# ML estimates for known or invented materials (not calculations)

Mg(0001) on a TiO₂(001) (anatase structure) substrate by ML-r²SCAN+rVV10 with HSE06 band edges → Ec − EF at the interface -0.1 eV
Zn(0001) on a Ta₂O₅(110) (B-type pentoxide structure) substrate by ML-r²SCAN+rVV10 with HSE06 band edges → Ec − EF at the interface 1.6 eV
Pt(111) on LaGaO3(120) (orthorhombic perovskite structure) by ML-r²SCAN+rVV10 with HSE06 band edges → Ec − EF at the interface 3.1 eV
Ag(111) on an YF₃(010) (β-YF3 structure) substrate by ML-r²SCAN+rVV10 with HSE06 band edges → Ec − EF at the interface 3.8 eV
Bi(0001) on a KBr(110) (rock salt structure) substrate by ML-r²SCAN+rVV10 with HSE06 band edges → Ec − EF at the interface 2.7 eV
TiN(001) on an Al₂O₃(100) (β-gallia structure) substrate by ML-r²SCAN+rVV10 with HSE06 band edges → Ec − EF at the interface 1.5 eV
Co(0001) on a ScN(001) (rock salt structure) substrate by ML-r²SCAN+rVV10 with HSE06 band edges → Ec − EF at the interface -0.2 eV
Sr(111) on a Ca-terminated CaZrO₃(010) (orthorhombic perovskite structure) substrate by ML-r²SCAN+rVV10 with HSE06 band edges → Ec − EF at the interface 0.9 eV
Cu3Au(111) on LaScO3(001) (orthorhombic perovskite structure) by ML-r²SCAN+rVV10 with HSE06 band edges → Ec − EF at the interface 2.7 eV
In(101) on an YF₃(111) (β-YF3 structure) substrate by ML-r²SCAN+rVV10 with HSE06 band edges → Ec − EF at the interface 3.8 eV
Rh(001) on an In₂O₃(112̄0) (corundum structure) substrate by ML-r²SCAN+rVV10 with HSE06 band edges → Ec − EF at the interface -0.2 eV
Sn(100) on ZrO2(001) (baddeleyite structure) by ML-r²SCAN+rVV10 with HSE06 band edges → Ec − EF at the interface 1.2 eV
Os(0001) on Li2SiO3(100) (lithium metasilicate structure) by ML-r²SCAN+rVV10 with HSE06 band edges → Ec − EF at the interface 3.7 eV
Na(110) on an YPO₄(100) (zircon structure) substrate by ML-r²SCAN+rVV10 with HSE06 band edges → Ec − EF at the interface 2.2 eV
Ga(010) on a CaCO₃(101̄4) (calcite structure) substrate by ML-r²SCAN+rVV10 with HSE06 band edges → Ec − EF at the interface 3.6 eV
Au(001) on a Sc₂O₃(110) (bixbyite structure) substrate by ML-r²SCAN+rVV10 with HSE06 band edges → Ec − EF at the interface 3.1 eV